Calculated results with some random noise added

approximate HSE06 hybrid DFT predicts that the Al_Si–Al_Si center in Si2N2O in Cmc21 has a (+/0) donor level above the valence band of -0.17 eV.
approximate HSE06 hybrid DFT gives the Zn_Ga–Be_Ga center in monoclinic Ga2O3 (remark: the host may rearrange around Be_Ga–Zn_Ga(+2); the host may rearrange around Be_Ga–Zn_Ga(+1)) a (2+/+) double donor level above the valence band of 0.64 eV.
approximate HSE06 hybrid DFT predicts that the H_i–H_i center in m-ZrO2 has a (0/2-) transition level above the valence band of 4.14 eV.
approximate HSE06 hybrid DFT predicts that the Si_Hf–La_Hf center in monoclinic HfO2 has a (0/-) acceptor level above the valence band of 0.71 eV.
approximate HSE06 hybrid DFT predicts that the H_i–H_i center in 2H-WSe2 has a (2+/0) transition level above the valence band of 0.04 eV.
approximate HSE06 hybrid DFT gives the S_Si–Al_Si center in diamond cubic Si in Fd-3m (remark: at or just beyond a band edge in HSE06) a (0/-) acceptor level above the valence band of 1.69 eV.
approximate HSE06 hybrid DFT predicts that the H_i–N_O center in hexagonal La2O3 (remark: N_O–H_i(+5) may not be converged; the host may rearrange around N_O–H_i(+2)) has a (5+/2+) transition level above the valence band of 1.37 eV.
approximate HSE06 hybrid DFT gives the O_N–O_N center in wurtzite AlN a (0/2-) transition level above the valence band of 5.53 eV.
approximate HSE06 hybrid DFT predicts that the v_C–P_Si center in 4H-SiC has a (+/0) donor level above the valence band of 1.88 eV.
approximate HSE06 hybrid DFT predicts that the Na_Mg–N_O center in rock salt MgO has a (3+/0) transition level above the valence band of 1 eV.
approximate HSE06 hybrid DFT predicts that the Sr_Hf–C_O center in HfZrO4 in Pc (ordered alloy phase) (remark: C_O–Sr_Hf(+4) may not be converged; the host may rearrange around C_O–Sr_Hf(+2)) has a (4+/2+) transition level above the valence band of 3.19 eV.
approximate HSE06 hybrid DFT gives the Y_Al–La_Al center in alpha-Al2O3 in R-3c a (+/0) donor level above the valence band of 0.78 eV.
approximate HSE06 hybrid DFT gives the Ge_Si–C_O center in α-quartz SiO2 in P3221 (remark: C_O–Ge_Si can rearrange into a lower defect) a (0/-) acceptor level above the valence band of 4.78 eV.
approximate HSE06 hybrid DFT gives the Ti_Si–Al_Si center in beta-Si3N4 in P63/m a (0/-) acceptor level above the valence band of 0.85 eV.
approximate HSE06 hybrid DFT gives F on O's site next to Y on Ge's site in α-quartz GeO2 in P3121 a (0/2-) transition level above the valence band of 5.26 eV.
approximate HSE06 hybrid DFT gives C on N's site next to C on N's site in wurtzite GaN in P63mc (remark: C_N–C_N(+4) may not be converged; the host may rearrange around C_N–C_N(+4)) a (4+/2+) transition level above the valence band of 0.49 eV.